stillwellite-type barium borophosphate, (10-10) facet
functional: ML-DFT (r2SCAN)
ionization energy: 6.87 eV

Na4Hf5S12 [P-3m1], (10-11) surface
functional: ML-r²SCAN+rVV10
ionization energy: 5.59 eV

K3TeS2 [#189], (20-21) facet
functional: ML-DFT (r2SCAN)
ionization energy: 3.17 eV

Cs4Sb2O5 [#8], (100) facet
functional: ML-r²SCAN+rVV10
ionization energy: 3.38 eV

Si24OSe47 [#1], (10-1) facet
functional: ML-DFT (r2SCAN)
ionization energy: 5.75 eV

NbK7As4 [#31], (110) facet
functional: ML-DFT (r2SCAN)
ionization energy: 2.31 eV

Rb2Mg3Br8 [R-3m], (0001) surface
functional: ML-DFT (r2SCAN)
ionization energy: 4.92 eV

Ta2O5 [Cm], (100) surface
functional: ML-r²SCAN+rVV10
ionization energy: 7.34 eV